Machine-learning estimates, not calculations

With estimated r2SCAN+rVV10, we obtain for Fm-3m Pb(111) on Pmmm KAuO2(011) (remark: this method failed a lab check: work of separation) a work of separation of 0.58 J/m².
With estimated r2SCAN+rVV10, we obtain for a D03 triiron aluminide (100)/fcc rhodium(100) stack a work of separation of 4.94 J/m².
With estimated r2SCAN+rVV10, we obtain for a hexagonal yttrium diboride (10-10)/tetragonal tantalum phosphide (103) stack a work of separation of 3.62 J/m².
With estimated r2SCAN+rVV10, we obtain for Pbcn W2C(101) on Pm-3m YPd3(110) a work of separation of 3.87 J/m².
Calculations on an orthorhombic cobalt monoboride (001)/orthorhombic Pt2Ge3(100) stack with estimated r2SCAN+rVV10 yield a work of separation of 3.36 J/m².
With estimated r2SCAN+rVV10, we obtain for a hexagonal samarium(0001)/B2 TiTc(100) stack a work of separation of 3.95 J/m².
With estimated r2SCAN+rVV10, we obtain for a hexagonal Pt2Ge(10-10)/rock-salt terbium nitride (100) stack (remark: this method failed a lab check: work of separation) a work of separation of 2.24 J/m².
Calculations on a cubic HoTl(111)/CsCl-type HoHg(110) stack with estimated r2SCAN+rVV10 yield a work of separation of 1.95 J/m².
With estimated r2SCAN+rVV10, we obtain for zinc(0001) deposited on Si-terminated pentatungsten trisilicide (110) (remark: this method has passed no lab check, and failed one on pairs that react) a work of separation of 1.78 J/m².
With estimated r2SCAN+rVV10, we obtain for a rock-salt lithium fluoride (100)/orthorhombic Bi2GeO5(110) stack a work of separation of 0.53 J/m².
With estimated r2SCAN+rVV10, we obtain for P63/mmc TiSe(10-10) on P6/mmm SrPd5(10-10) a work of separation of 2.39 J/m².
With estimated r2SCAN+rVV10, we obtain for lead(001) deposited on sodium tantalate (120) (remark: this method failed a lab check: a work of adhesion's change between two substrates) a work of separation of 0.36 J/m².
Calculations on Fm-3m ScB12(111) on Pmmn Cu3Al(100) with estimated r2SCAN+rVV10 yield a work of separation of 4.08 J/m².
Calculations on a cubic AuZn(100)/B27-TiB(001) stack with estimated r2SCAN+rVV10 yield a work of separation of 3.72 J/m².
With estimated r2SCAN+rVV10, we obtain for P63/mmc SrCuAs(10-10) on I4/mmm Sr2ZnN2(001) a work of separation of 1 J/m².
With estimated r2SCAN+rVV10, we obtain for a B27-TiB(101)/fcc gold(111) stack a work of separation of 4.09 J/m².
With estimated r2SCAN+rVV10, we obtain for a CsCl-type thorium monotelluride (100)/tetragonal iron trigallide (001) stack (remark: this method failed a lab check: work of separation) a work of separation of 3.39 J/m².
With estimated r2SCAN+rVV10, we obtain for a fcc gold(111)/tetragonal Cr5B3(112) stack a work of separation of 3.33 J/m².
Calculations on a rhombohedral Sr3P2O8(0001)/cubic sodium chloride (100) stack with estimated r2SCAN+rVV10 yield a work of separation of 0.4 J/m².
Calculations on Pm-3m Ca3PN(110) on I-42d AgInTe2(110) with estimated r2SCAN+rVV10 yield a work of separation of 1.23 J/m².
With estimated r2SCAN+rVV10, we obtain for Fm-3m LaS(100) on Fm-3m CoO(100) (remark: this method failed a lab check: work of separation) a work of separation of 0.93 J/m².
With estimated r2SCAN+rVV10, we obtain for a cubic boron arsenide (111)B/trigonal titanium disulfide (0001) stack a work of separation of 0.86 J/m².
With estimated r2SCAN+rVV10, we obtain for a eulytite-type bismuth germanate (110)/antifluorite potassium sulfide (110) stack a work of separation of 1.22 J/m².
Calculations on Cmc21 Si2N2O(010) on P-3m1 Ho2O2Se(0001) with estimated r2SCAN+rVV10 yield a work of separation of 2.2 J/m².